Machine-learning estimates, not calculations

ML-predicted r2SCAN gives the +2 state of Cr(i) in SiC in F-43m (3C) an activation energy for migration of 3.21 eV.